Surrogate-model predictions for materials that may not exist

Crystal & Theory & Remark & Density [g/cc] \\
\hline
glassy Si$_{28.1}$Zr$_{6.2}$O$_{59.8}$N$_{5.9}$ & ML-r2SCAN+rVV10 & a learned potential made the glass & 2.79 \\